Rough figures, taken from calculations and perturbed at random.

The table lists the approximate HSE06 hybrid DFT binding energy of the complex for n-type limit, EF = Ec (positive = bound) for Al on Ga's site next to interstitial Be in wurtzite GaN (P63mc) as -0.08 eV.
Based on approximate HSE06 hybrid DFT, the binding energy of the complex for neutral defects (positive = bound) for a sulfur monovacancy next to carbon incorporated on the sulfur sublattice (V_S–C_S) in 2H-tungsten disulphide is estimated at 1.23 eV.
Property: ΔΦBn; system: P for Si in plane 5 (site 3, with 1 Ge and 3 Si as neighbours) at a contact of amorphous Ti0.50(Si,Ge)0.50 on Si0.5Ge0.5, wide sample 3; approximate r²SCAN (VASP, relaxed) value: -0.3 eV.
Approximate HSE06 hybrid DFT puts the binding energy of the complex for neutral defects (positive = bound) for Sn on Si's site next to a vacancy of Si in diamond cubic Si (Fd-3m) at about 1.03 eV.
For the electron injection barrier of the Ti₃Pt₅–6H-SiC(0001) interface (remark: this method failed its lab check), approximate r²SCAN with HSE06 band edges yields 0.77 eV.
The entry for a tellurium monovacancy next to chlorine incorporated on the tellurium sublattice (V_Te–Cl_Te) in sphalerite zinc telluride (remark: the host may rearrange around Cl_Te–v_Te(+1); Cl_Te–v_Te(0) can rearrange into a lower defect; the host may rearrange around Cl_Te–v_Te(0)) records the approximate HSE06 hybrid DFT metastable trap level Et − Ev (+/0) as 2.0 eV.
The table lists the approximate r²SCAN (VASP, on a learned potential's structure, cutoff ev: 450, mesh ang: 32, semicore: True) mean segregation energy ΔE_seg per point defect for the (11-22) ruthenium grain boundary containing an interstitial sulfur impurity in cavity 2 as 0.4 eV.
For nitrogen incorporated on the oxygen sublattice (N_O) in wurtzite zinc(II) oxide, the metastable trap level Et − Ev (+/0) at the approximate r2SCAN meta-GGA level of theory is about -0.16 eV.
